Predictions of a model fitted to DFT for materials that may not exist (not calculations)

Pmn21 Cu2MgSiS4(010) on R-3 YI3(0001) was studied in ML-r2SCAN+rVV10 (remark: this method failed a lab check), where its work of separation (WoS) equals 0.2 J/m^2. Within ML-r2SCAN+rVV10, La₂O₂Se(01-11) [P-3m1]/Fe₂GeSe₃(010) [Cc] (remark: this method failed a lab check) is found to have a work of separation (WoS) of 0.7 J/m^2. Mg₂Si(111) [Fm-3m]/TiC(100) [Fm-3m] was studied in ML-r2SCAN+rVV10 (remark: this method failed a lab check), where its work of separation (WoS) equals 1.2 J/m^2. Within ML-r2SCAN+rVV10, Ni₂In₃(0001) [P-3m1]/InGaAs₂(100) [P-4m2] [zincblende (110)] (remark: this method failed a lab check) is found to have a work of separation (WoS) of 1.2 J/m^2. Within ML-r2SCAN+rVV10, HoMg(110) [Pm-3m]/Ta₅B₆(010) [Cmmm] (remark: this method failed a lab check) is found to have a work of separation (WoS) of 3.7 J/m^2. ZnAs₂(010) [P2₁/c]/Al₂O₃(100) [C2/m] was studied in ML-r2SCAN+rVV10 (remark: this method failed a lab check), where its work of separation (WoS) equals 0.3 J/m^2. AlP(110) [F-43m]/SrHBr(001) [P4/nmm] was studied in ML-r2SCAN+rVV10 (remark: this method failed a lab check), where its work of separation (WoS) equals 0.2 J/m^2. BeS(110) [F-43m]/CaZn₂As₂(0001) [P-3m1] was studied in ML-r2SCAN+rVV10 (remark: this method failed a lab check), where its work of separation (WoS) equals 0.4 J/m^2. Co₂MnGe(110) [Fm-3m]/Sb₂AsS₂(20-1) [C2/m] was studied in ML-r2SCAN+rVV10 (remark: this method failed a lab check), where its work of separation (WoS) equals 1.3 J/m^2. Within ML-r2SCAN+rVV10, ScGe(001) [Cmcm]/TiSi(110) [Pnma] (remark: this method failed a lab check) is found to have a work of separation (WoS) of 2.1 J/m^2. Within ML-r2SCAN+rVV10, NbGa₃(112) [I4/mmm]/Si(110) [Fd-3m], lattice match 2 (remark: this method failed a lab check) is found to have a work of separation (WoS) of 2.3 J/m^2. Ag(100) [Fm-3m]/KSmS₂(10-14) [R-3m] was studied in ML-r2SCAN+rVV10 (remark: this method failed a lab check), where its work of separation (WoS) equals 0.8 J/m^2. Within ML-r2SCAN+rVV10, P63/mmc Ta3AlC2(0001) on Pbcn W2C(010) (remark: this method failed a lab check) is found to have a work of separation (WoS) of 5.6 J/m^2. NiSi₂(111) [Fm-3m]/AlAs(110) [F-43m], lattice match 2 was studied in ML-r2SCAN+rVV10 (remark: this method failed a lab check), where its work of separation (WoS) equals 1.1 J/m^2. Within ML-r2SCAN+rVV10, LaNi₂(111) [Fd-3m]/PtS₂(0001) [P-3m1] (remark: this method failed a lab check) is found to have a work of separation (WoS) of 2.2 J/m^2. Within ML-r2SCAN+rVV10, NaMgF₃(001) [Pnma]/Ca₂GeO₄(010) [Pnma] (remark: this method failed a lab check) is found to have a work of separation (WoS) of 1.3 J/m^2. Ta₂N(0001) [P-31m]/ScB₁₂(110) [Fm-3m], lattice match 2 was studied in ML-r2SCAN+rVV10 (remark: this method failed a lab check), where its work of separation (WoS) equals 5.8 J/m^2. BaGeO₃(001) [P2₁2₁2₁]/CuGaS₂(101) [I-42d] was studied in ML-r2SCAN+rVV10 (remark: this method failed a lab check), where its work of separation (WoS) equals 0.7 J/m^2. Within ML-r2SCAN+rVV10, P63/mmc Ta3AlC2(0001) on I4/mmm Ba2PbO4(001) (remark: this method failed a lab check) is found to have a work of separation (WoS) of 3.2 J/m^2. I4/mmm Sr3Ti2O7(001) on R3m GeTe(11-20) was studied in ML-r2SCAN+rVV10 (remark: this method failed a lab check), where its work of separation (WoS) equals 0.5 J/m^2. Ti₃O(0001) [P-31c]/Ca₄Sb₂O(001) [I4/mmm], lattice match 2 was studied in ML-r2SCAN+rVV10 (remark: this method failed a lab check), where its work of separation (WoS) equals 1.6 J/m^2. Within ML-r2SCAN+rVV10, I4/mmm TiAl3(001) on Pnma YScO3(001) (remark: this method failed a lab check) is found to have a work of separation (WoS) of 2.0 J/m^2. Within ML-r2SCAN+rVV10, Hf₃Si₂(100) [P4/mbm]/BiTi₈O₇(010) [Cmmm] (remark: this method failed a lab check) is found to have a work of separation (WoS) of 2.6 J/m^2. Within ML-r2SCAN+rVV10, Pd₁₃Te₃(111) [Fd-3m]/CdF₂(111) [Fm-3m] (remark: this method failed a lab check) is found to have a work of separation (WoS) of 0.8 J/m^2.